Formula	Space group	Functional	Universal anisotropy
MnSb4O12	P1	ML-r²SCAN+U	0.78
SnTiLa2N	P21/m	ML-DFT (r2SCAN)	0.75
GaYSi2	I4/mmm	ML-DFT (r2SCAN)	0.63
ZnNi2Ca3	P4/mmm	ML-DFT (r2SCAN)	0.157
Mg3VAs3O	Pnma	ML-r²SCAN+rVV10	0.64
Hf3Th7O20	P1	ML-DFT (r2SCAN)	0.224
Ti2ZnSrO6	C2/c	ML-DFT (r2SCAN)	1.64
BaNd2CuO5	P-1	ML-r²SCAN+U	0.48